Q: What does ML-r²SCAN give for tetragonal Ti3In4Au (P-4)?
A: The ρ(300 K) is 72 uOhm cm.

Task: estimate the ML-r²SCAN+rVV10 result for amorphous Ta51Si36Co8Al5 oxide (remark: a learned potential made the glass).
Answer: density 5.31 g cm⁻³

Q: What does an ML model of a dielectric-dependent hybrid+SOC give for β-Al1.5In0.5O3/β-Al0.5Ga1.5O3 on β-AlGaO3(−201) (remark: this method failed a lab check)?
A: The conduction band discontinuity ΔEc (positive if higher in β-Al0.5Ga1.5O3) is -0.56 eV.

Q: What does ML-r²SCAN+rVV10 give for monoclinic LaAlS3 (P2_1/c)?
A: The ΔHf is -1.89 eV atom⁻¹.

Q: What does ML-r²SCAN+rVV10 with HSE06 band edges give for Hf(0001) deposited on orthorhombic perovskite-type SrHfO3(001)?
A: The n-type Schottky barrier is 1.05 eV.

Task: estimate the ML-r²SCAN+rVV10 result for a-(Ta2O5)0.51(P2O5)0.49 (remark: a learned potential made the glass).
Answer: energy of formation from the elements -2.69 eV atom⁻¹

Q: What does ML-r²SCAN+rVV10 give for monoclinic Ag2B3Xe2F19 (P2_1/m)?
A: The predicted bandgap energy is 1.16 eV.

Q: What does ML-r²SCAN+rVV10 with HSE06 band edges give for a native arsenic interstitial in monoclinic As2S5 (arsenic pentasulfide) (P2_1/c) (remark: further charges may be stable)?
A: The (0/-) defect level above the top of the valence band is 1.67 eV.